Meanwhile, the ML-estimated band gap of Ba1.92Sr0.08Mg2P3 is 2.22 electron volts.